Machine-learning estimates, not calculations

P6$_{3}$/mmc Hf(10-11) on Pm-3m FeNi$_{3}$(111) / ML-r2SCAN+rVV10 / work of separation per unit area 4.45 J/m2
P6$_{3}$/mcm Sc$_{5}$Ge$_{3}$(0001) on P6$_{3}$/mmc BaAgP(0001) / ML-r2SCAN+rVV10 (remark: this method failed a lab check: work of separation) / work of separation per unit area 1.64 J/m2